Predictions of a model fitted to DFT for possibly hypothetical materials (not simulated directly)

compound  space group  case  functional  result
RbOH  P2₁/c  (100) face, from the bulk band edges  ML-DFT (r2SCAN)  VBM depth below vacuum 3.96 eV
Na2KBP2  C2/c  -  ML-r2SCAN+rVV10  electron effective mass m* 0.96 m_0